{"compound": "C28H18Zn4O2", "space_group": "P-1", "method": "ML-r2SCAN+rVV10", "density-of-states mass of conduction electrons [m_0]": 5.5}
{"compound": "Ba2SrTh3S12", "space_group": "P21/c", "method": "ML-r2SCAN+rVV10", "density-of-states mass of conduction electrons [m_0]": 1.67}
{"compound": "BaSn4U3O14", "space_group": "Cmce", "method": "ML-r2SCAN", "density-of-states mass of conduction electrons [m_0]": 12.4}
{"compound": "Ga2Po2Pb3Se6O24", "space_group": "R-3c", "method": "ML-r2SCAN", "density-of-states mass of conduction electrons [m_0]": 3.3}